Estimated by a model fitted to DFT

| Compound | System | Method | Binding energy (positive if they attract) (Fermi level at mid-gap) [eV] |
|---|---|---|---|
| m-hafnium oxide | Sc–Se defect pair (Sc_Hf–Se_O) | estimated HSE06 | 0.31 |